Machine-learning estimates, not calculations

{"compound": "NbSb₂ (201̄) grown on SrGa₄ (101)", "method": "estimated r2SCAN+rVV10", "interface separation energy [J m⁻²]": 1.4}
{"compound": "ZnGeP₂ (101) grown on MgB₇ (001)", "method": "estimated r2SCAN+rVV10", "interface separation energy [J m⁻²]": 2}
{"compound": "Pd₃Te₂ (010) grown on FeCo (110)", "method": "estimated r2SCAN+rVV10", "interface separation energy [J m⁻²]": 2.8}
{"compound": "Mn₂Au (110) grown on CuAl₂ (110)", "method": "estimated r2SCAN+rVV10", "interface separation energy [J m⁻²]": 2.9}